Calculated results with some random noise added

4H-SiC, defect pair of a chlorine atom occupying a carbon lattice site and a boron atom occupying a carbon lattice site | approximate HSE06 | transition level ε(2-/-) measured from the VBM 2.79 eV
tetragonal rutile SnO2, defect pair of a missing oxygen atom and a niobium atom occupying a tin lattice site | approximate HSE06 (remark: at or just beyond a band edge in HSE06) | transition level ε(0/+) measured from the VBM 3.01 eV
cubic BN (F-43m), defect pair of hydrogen at an interstitial site and a missing nitrogen atom | approximate HSE06 (remark: v_N–H_i can rearrange into a lower defect) | transition level ε(0/+) measured from the VBM 3.01 eV
zinc-blende AlAs (F-43m), Si on Al's site next to interstitial H | approximate HSE06 | pairing energy (neutral pair from neutral constituents, isolated defects minus complex) 2.17 eV
fcc Ir, diffusion of iridium-site copper via iridium vacancies | approximate r²SCAN | E_mig for 3D diffusion 2.09 eV
cubic Y2O3, defect pair of a hafnium atom occupying an yttrium lattice site and an aluminum atom occupying an yttrium lattice site | approximate HSE06 | transition level ε(0/+) measured from the VBM 4.8 eV
m-ZrO2, defect pair of a silicon atom occupying a zirconium lattice site and a gallium atom occupying a zirconium lattice site | approximate HSE06 (remark: the host may rearrange around Ga_Zr–Si_Zr(+1); the host may rearrange around Ga_Zr–Si_Zr(+2)) | transition level ε(+/2+) measured from the VBM -0.44 eV
monoclinic HfO2 (P21/c), defect pair of a missing oxygen atom and a titanium atom occupying a hafnium lattice site | approximate HSE06 | transition level ε(+/2+) measured from the VBM 2.91 eV
C (Fd-3m), As on C's site next to interstitial H | approximate HSE06 | pairing energy (Fermi energy at mid-gap, isolated defects minus complex) -0.06 eV
zincblende SiGe, defect pair of fluorine at an interstitial site and a tin atom occupying a germanium lattice site, alloy in an ordered configuration | approximate HSE06 (remark: Sn_Ge–F_i(0) may not be converged; Sn_Ge(0) can rearrange into a lower defect; F_i can rearrange into a lower defect) | pairing energy (neutral pair from neutral constituents, isolated defects minus complex) 0.47 eV
quartz (SiO2) (P3221), magnesium atom occupying a silicon lattice site | approximate HSE06 (remark: the host may rearrange around Mg_Si(+1); a lower state of Mg_Si(+1) may be missing; the host may rearrange around Mg_Si(0)) | transition level ε(0/+) measured from the VBM 1.36 eV
rutile GeO2 (P42/mnm), F on O's site next to N on O's site | approximate HSE06 | pairing energy (F(O)^{+} + N(O)^{-} → (F(O)-N(O))^{0}, isolated defects minus complex) 0.3 eV
β-Ga2O3, defect pair of a zinc atom occupying a gallium lattice site and a tin atom occupying a gallium lattice site | approximate HSE06 | pairing energy (Sn(Ga)^{+} + Zn(Ga)^{0} → (Sn(Ga)-Zn(Ga))^{+}, isolated defects minus complex) -0.09 eV
ZrSiO4 (I41/amd), Zr vacancy | approximate HSE06 (remark: the host may rearrange around v_Zr(+1); a lower state of v_Zr(+1) may be missing; the host may rearrange around v_Zr(0)) | transition level ε(0/+) measured from the VBM 0.84 eV
diamond cubic Si (Fd-3m), defect pair of oxygen at an interstitial site and nitrogen on a lattice site | approximate HSE06 | pairing energy (N(Si)^{+} + O(i)^{0} → (N(Si)-O(i))^{+}, isolated defects minus complex) 1.14 eV
rhombohedral LaAlO3, oxygen–aluminum divacancy | approximate HSE06 (remark: the host may rearrange around v_Al–v_O(+2); the host may rearrange around v_Al–v_O(+1)) | transition level ε(+/2+) measured from the VBM 0.95 eV
monoclinic InGaZnO4 (P2/m), defect pair of a tungsten atom occupying an indium lattice site and a lithium atom occupying a zinc lattice site, alloy in an ordered configuration | approximate HSE06 | pairing energy (neutral pair from neutral constituents, isolated defects minus complex) 2.87 eV
α-Al2O3 (R-3c), vacancy of O next to interstitial H | approximate HSE06 | pairing energy (neutral pair from neutral constituents, isolated defects minus complex) 2.72 eV
fluorite-type CoSi2, diffusion of cobalt-site vanadium via cobalt vacancies | approximate r²SCAN (remark: The search reached its limit of time before it had tried every likely hop, so a lower path is likelier than usual) | E_mig for 3D diffusion 2.71 eV
HfSiO4 (I41/amd), Ti on Hf's site next to a vacancy of Si | approximate HSE06 (remark: Ti_Hf–v_Si(-4) may not be converged; Ti_Hf–v_Si can rearrange into a lower defect; v_Si(-4) may not be converged; v_Si can rearrange into a lower defect) | pairing energy (Ti(Hf)^{0} + V(Si)^{4-} → (Ti(Hf)-V(Si))^{4-}, isolated defects minus complex) 0.89 eV
β-Si3N4, interstitial germanium (Ge(i)) diffusion, q=+2 | approximate r²SCAN | migration barrier along [0 0 1] 0.53 eV
B4 ZnO, defect pair of lithium at an interstitial site and a sodium atom occupying a zinc lattice site | approximate HSE06 (remark: a level of Na_Zn may be missing) | pairing energy (Na(Zn)^{-} + Li(i)^{+} → (Na(Zn)-Li(i))^{0}, isolated defects minus complex) 0.78 eV
cubic GaAs, defect pair of a missing arsenic atom and a copper atom occupying a gallium lattice site | approximate HSE06 (remark: v_As can rearrange into a lower defect) | pairing energy (Cu(Ga)^{2-} + V(As)^{+} → (Cu(Ga)-V(As))^{-}, isolated defects minus complex) 1.47 eV
CuAu-I ordered InGaAs2, defect pair of a missing indium atom and a silicon atom occupying an indium lattice site, alloy in an ordered configuration | approximate HSE06 (remark: v_In can rearrange into a lower defect) | pairing energy (Si(In)^{+} + V(In)^{-} → (Si(In)-V(In))^{0}, isolated defects minus complex) 0.7 eV